{"formula": "Sr0.5Ca0.5TiO3/LaLuO3 on LaAl0.75Lu0.25O3(001)", "xc": "an ML model of a dielectric-dependent hybrid+SOC", "remark": "this method failed a lab check", "valence band offset (first layer relative to the second layer) [eV]": -0.41}
{"formula": "β-Ga2O3/β-Al0.25Ga1.75O3 on β-Al0.25In0.25Ga1.5O3(010)", "xc": "an ML model of a dielectric-dependent hybrid+SOC", "remark": "this method failed a lab check", "valence band offset (first layer relative to the second layer) [eV]": -0.03}
{"formula": "KTaO3/La0.5Bi0.5AlO3 on NdGaO3(001)", "xc": "an ML model of a dielectric-dependent hybrid+SOC", "remark": "this method failed a lab check", "valence band offset (first layer relative to the second layer) [eV]": -0.48}
{"formula": "Sr0.5Pb0.5SnO3/Sr0.5Ca0.5TiO3 on LaScO3(001)", "xc": "an ML model of a dielectric-dependent hybrid+SOC", "remark": "this method failed a lab check", "valence band offset (first layer relative to the second layer) [eV]": 0.20}
{"formula": "LaAl0.5Sc0.5O3/KTa0.25Nb0.75O3 on KTa0.5Nb0.5O3(001)", "xc": "an ML model of a dielectric-dependent hybrid+SOC", "remark": "this method failed a lab check", "valence band offset (first layer relative to the second layer) [eV]": -0.11}
{"formula": "β-(Al0.625Ga0.375)2O3/β-(Al0.75Ga0.25)2O3 on β-Al0.25Ga1.75O3(−201)", "xc": "an ML model of a dielectric-dependent hybrid+SOC", "remark": "this method failed a lab check", "valence band offset (first layer relative to the second layer) [eV]": 0.09}
{"formula": "β-Al0.25In0.25Ga1.5O3/β-(Al0.625Ga0.375)2O3 on β-Al0.25In0.5Ga1.25O3(010)", "xc": "an ML model of a dielectric-dependent hybrid+SOC", "remark": "this method failed a lab check", "valence band offset (first layer relative to the second layer) [eV]": 0.08}
{"formula": "CaHfO3/PbZr0.5Ge0.5O3 on SrTiO3(001)", "xc": "an ML model of a dielectric-dependent hybrid+SOC", "remark": "this method failed a lab check", "valence band offset (first layer relative to the second layer) [eV]": -1.10}
{"formula": "LaAl0.5Ga0.5O3/NaTaO3 on PrScO3(001)", "xc": "an ML model of a dielectric-dependent hybrid+SOC", "remark": "this method failed a lab check", "valence band offset (first layer relative to the second layer) [eV]": 0.14}
{"formula": "β-Al1.5In0.25Ga0.25O3/β-Al1.25In0.25Ga0.5O3 on β-Al0.5Ga1.5O3(−201)", "xc": "an ML model of a dielectric-dependent hybrid+SOC", "remark": "this method failed a lab check", "valence band offset (first layer relative to the second layer) [eV]": -0.06}
{"formula": "β-Al0.75In0.5Ga0.75O3/β-AlGaO3 on β-AlIn0.25Ga0.75O3(010)", "xc": "an ML model of a dielectric-dependent hybrid+SOC", "remark": "this method failed a lab check", "valence band offset (first layer relative to the second layer) [eV]": 0.07}
{"formula": "LaScO3/AgNbO3 on PrScO3(001)", "xc": "an ML model of a dielectric-dependent hybrid+SOC", "remark": "this method failed a lab check", "valence band offset (first layer relative to the second layer) [eV]": -0.90}
{"formula": "Y0.5Bi0.5ScO3/KTa0.75Nb0.25O3 on La0.5Y0.5ScO3(001)", "xc": "an ML model of a dielectric-dependent hybrid+SOC", "remark": "this method failed a lab check", "valence band offset (first layer relative to the second layer) [eV]": 0.82}
{"formula": "β-Al0.75In0.25GaO3/β-Al0.5In0.5GaO3 on β-Al0.25Ga1.75O3(−201)", "xc": "an ML model of a dielectric-dependent hybrid+SOC", "remark": "this method failed a lab check", "valence band offset (first layer relative to the second layer) [eV]": -0.37}
{"formula": "PbTiO3/LaScO3 on AgNbO3(001)", "xc": "an ML model of a dielectric-dependent hybrid+SOC", "remark": "this method failed a lab check", "valence band offset (first layer relative to the second layer) [eV]": 1.00}
{"formula": "β-Al1.25In0.5Ga0.25O3/β-Al0.5In0.25Ga1.25O3 on β-Al0.5Ga1.5O3(010)", "xc": "an ML model of a dielectric-dependent hybrid+SOC", "remark": "this method failed a lab check", "valence band offset (first layer relative to the second layer) [eV]": -0.22}
{"formula": "PbTiO3/K0.5Na0.5NbO3 on BiAl0.75Lu0.25O3(001)", "xc": "an ML model of a dielectric-dependent hybrid+SOC", "remark": "this method failed a lab check", "valence band offset (first layer relative to the second layer) [eV]": 1.32}
{"formula": "β-Al1.5In0.5O3/β-AlGaO3 on β-Al0.25In0.25Ga1.5O3(010)", "xc": "an ML model of a dielectric-dependent hybrid+SOC", "remark": "this method failed a lab check", "valence band offset (first layer relative to the second layer) [eV]": -0.26}
{"formula": "AgNbO3/SrZrO3 on SrTiO3(001)", "xc": "an ML model of a dielectric-dependent hybrid+SOC", "remark": "this method failed a lab check", "valence band offset (first layer relative to the second layer) [eV]": 1.29}
{"formula": "PbHfO3/SrZr0.75Ti0.25O3 on LaInO3(001)", "xc": "an ML model of a dielectric-dependent hybrid+SOC", "remark": "this method failed a lab check", "valence band offset (first layer relative to the second layer) [eV]": 0.99}
{"formula": "β-(Al0.375Ga0.625)2O3/β-AlGaO3 on β-Al0.25Ga1.75O3(010)", "xc": "an ML model of a dielectric-dependent hybrid+SOC", "remark": "this method failed a lab check", "valence band offset (first layer relative to the second layer) [eV]": 0.03}
{"formula": "KNbO3/BiGa0.75In0.25O3 on Ba0.5Pb0.5Hf0.25Sn0.75O3(001)", "xc": "an ML model of a dielectric-dependent hybrid+SOC", "remark": "this method failed a lab check", "valence band offset (first layer relative to the second layer) [eV]": -0.38}
{"formula": "β-Ga2O3/β-Al1.5Ga0.5O3 on β-Al0.75Ga1.25O3(001)", "xc": "an ML model of a dielectric-dependent hybrid+SOC", "remark": "this method failed a lab check", "valence band offset (first layer relative to the second layer) [eV]": 0.29}
{"formula": "SrHfO3/LaScO3 on Sr0.5Pb0.5Zr0.25Hf0.75O3(001)", "xc": "an ML model of a dielectric-dependent hybrid+SOC", "remark": "this method failed a lab check", "valence band offset (first layer relative to the second layer) [eV]": -0.54}
{"formula": "LaScO3/BiIn0.25Lu0.75O3 on PrScO3(001)", "xc": "an ML model of a dielectric-dependent hybrid+SOC", "remark": "this method failed a lab check", "valence band offset (first layer relative to the second layer) [eV]": -1.01}
{"formula": "β-Al0.25In0.25Ga1.5O3/β-(Al0.375Ga0.625)2O3 on β-In0.25Ga1.75O3(001)", "xc": "an ML model of a dielectric-dependent hybrid+SOC", "remark": "this method failed a lab check", "valence band offset (first layer relative to the second layer) [eV]": 0.04}
{"formula": "PbSnO3/La0.5Bi0.5Al0.25In0.75O3 on PbSnO3(001)", "xc": "an ML model of a dielectric-dependent hybrid+SOC", "remark": "this method failed a lab check", "valence band offset (first layer relative to the second layer) [eV]": -0.03}
{"formula": "β-AlIn0.5Ga0.5O3/β-Al0.5Ga1.5O3 on β-Al0.75Ga1.25O3(010)", "xc": "an ML model of a dielectric-dependent hybrid+SOC", "remark": "this method failed a lab check", "valence band offset (first layer relative to the second layer) [eV]": -0.06}
{"formula": "PbZr0.25Hf0.75O3/Ba0.5Ca0.5Sn0.75Ti0.25O3 on SrTiO3(001)", "xc": "an ML model of a dielectric-dependent hybrid+SOC", "remark": "this method failed a lab check", "valence band offset (first layer relative to the second layer) [eV]": 1.43}
{"formula": "β-(Al0.375Ga0.625)2O3/β-Al0.75In0.25GaO3 on β-Ga2O3(010)", "xc": "an ML model of a dielectric-dependent hybrid+SOC", "remark": "this method failed a lab check", "valence band offset (first layer relative to the second layer) [eV]": 0.00}
{"formula": "AgTaO3/KNbO3 on LaScO3(001)", "xc": "an ML model of a dielectric-dependent hybrid+SOC", "remark": "this method failed a lab check", "valence band offset (first layer relative to the second layer) [eV]": 0.31}
{"formula": "LaAl0.5Sc0.5O3/LaScO3 on GdScO3(001)", "xc": "an ML model of a dielectric-dependent hybrid+SOC", "remark": "this method failed a lab check", "valence band offset (first layer relative to the second layer) [eV]": -0.06}